These calculated values have been blurred a little, so none is exact.

Next is Pmmn Ag3Sn(100) on top of F-43m InSb(110) (remark: this method failed a lab check: work of separation), where approximate r2SCAN+rVV10 puts the work of separation at about 1.02 J/m².
What does approximate DFT-r2SCAN give for the metastable transition level above valence band (+6/+5) of the (W_Hf + C_O) complex in m-HfO2 (remark: C_O–W_Hf(+5) has rearranged away from the named sites; C_O–W_Hf can rearrange into a lower defect)? 0.8 eV.
The predicted binding energy (positive if they attract) (vanadium_Si(0) + v_Si(0) → vanadium_Si–v_Si(0)) for the Si vacancy neighboring a vanadium atom occupying a Si lattice site in 4H-SiC (remark: vanadium_Si–v_Si(0) can rearrange into a lower defect; vanadium_Si–v_Si can rearrange into a lower defect; v_Si can rearrange into a lower defect), using approximate DFT-HSE06, is about 0.8 eV.
Modelling Te-doped Rh at 700 K with approximate DFT-r2SCAN, one finds that the segregation energy at the deepest site is about -0.73 eV.
Applied to the (S_P + S_P) complex in cubic GaP, approximate DFT-HSE06 gives the metastable transition level below conduction band (+2/+1) as 0.4 eV.
Approximate HSE06 + spin-orbit coupling | the SiGe (Ge fraction 0.8125)/Ge heterojunction (substrate: Si0.25Ge0.75(001)) | hole barrier from the first layer into the second | 0.09 eV
Question: For the (V_Hf + Nb_Hf) complex in monoclinic HfO2 (remark: Nb_Hf–v_Hf can rearrange into a lower defect; v_Hf(-4) may not be converged), what is the binding energy (positive if they attract) (Nb_Hf(+1) + v_Hf(-4) → Nb_Hf–v_Hf(-3)) in approximate PBE0? Answer: 1.36 eV.
Approximate DFT-r2SCAN puts the transition level above valence band (+2/0) for the (V_N + Zn_Ga) complex in wurtzite GaN (P6_3mc) at about 0.23 eV.
For a system consisting of sulfur substituted for germanium or silicon at the interface of Ge grown on Si(111) (1.95×10¹⁴ cm⁻²), the approximate DFT-r2SCAN energy relative to the main interface site (in place of Si, in the sixth atomic layer of Si) is 0.04 eV.
Estimated segregation energy (from the interior of Si) for As substituting for Ge or Si at the Si0.5Ge0.5/Si(111) heterointerface (0.65×10¹⁴ cm⁻²) (remark: the alloy is an ordered stand-in) (approximate DFT-r2SCAN): about -0.03 eV.
Note that the approximate DFT-r2SCAN binding energy (positive if they attract) (B_Si(-1) + P_Si(+1) → B_Si–P_Si(0)) for the (P_Si + B_Si) complex in sinoite (Si2N2O) is 0.90 eV.
For a system consisting of the (Si_Hf + Ba_Hf) complex in baddeleyite-type HfO2 (remark: the host may rearrange around Ba_Hf–Si_Hf(0)), the approximate DFT-HSE06 metastable transition level above valence band (0/-1) is 1.54 eV.
[approximate r2SCAN+rVV10 with HSE06 band edges] The hole barrier from the lower sheet into the upper for a HfSe3/BiITe van der Waals heterostructure (remark: this method failed a lab check: barrier for holes) is 0.0 eV.
With exchange and correlation described by approximate DFT-r2SCAN, the energy relative to the main interface site (in place of In, in the third atomic layer of InP) for substitutional Fe on the Ga or In site at the In0.5Ga0.5As/InP(001) heterointerface (1.43×10¹⁴ cm⁻²) is -0.04 eV.
If approximate PBE0 is used for the (Y_Hf + Ti_Hf) complex in zircon-type HfSiO4, the resulting transition level above valence band (+1/0) is about 0.8 eV.
For a system consisting of 1L-MoSe2 contacted by Rh(111), the approximate r2SCAN+rVV10 unrelaxed work of separation is 1.7 J/m².
Approximate r2SCAN+rVV10 with HSE06 band edges | monolayer SnS2 on AuIn2(111) (remark: this method failed a lab check: a barrier's change between two contacts, against spectra) | electron barrier | -0.3 eV
For the segregation energy per defect for a (10-15) grain boundary in ruthenium with carbon filling interstices 1 and 3 and oxygen replacing the host atom at the crowded site, the approximate r2SCAN (Ansatz, on a learned potential's structure, cutoff ev: 650, mesh ang: 32) value is about -1.02 eV.
